Machine-learning estimates, not calculations

Within ML-estimated r²SCAN+rVV10, YCu$_{5}$ (10-10)/HoS (100) is found to have a work of separation of 1.8 J m-2.
ScSi (010)/Ni$_{2}$B (110) was studied in ML-estimated r²SCAN+rVV10, where its work of separation equals 3.8 J m-2.
Hf (0001)/YScO$_{3}$ (100) was studied in ML-estimated r²SCAN+rVV10 (remark: this method failed a lab check: work of separation), where its work of separation equals 2.4 J m-2.
lithium metasilicate-type Li$_{2}$SiO$_{3}$ (100) covered by RuAl (110) was studied in ML-estimated r²SCAN+rVV10 (remark: this method failed a lab check: a work of adhesion's change between two substrates), where its work of separation equals 0.7 J m-2.
Au (100)/YPO$_{4}$ (110) was studied in ML-estimated r²SCAN+rVV10 (remark: this method failed a lab check: work of separation), where its work of separation equals 0.6 J m-2.
Within ML-estimated r²SCAN+rVV10, Pm-3m KHgF3(110) on Pn-3m SiC2N4(100) is found to have a work of separation of 0.7 J m-2.
Within ML-estimated r²SCAN+rVV10, P213 PdGa(100) on Fd-3m HfW2(100) is found to have a work of separation of 3.7 J m-2.
molybdite-type MoO$_{3}$ (100) covered by Be (0001) was studied in ML-estimated r²SCAN+rVV10 (remark: this method failed a lab check: a work of adhesion's change between two substrates), where its work of separation equals 2.6 J m-2.